Surrogate-model predictions for real and hypothetical materials.

monoclinic Cd7Hg8O16Ru in C2/m, (0 1 0) surface; ML-r2SCAN; work function φ: 3.70 eV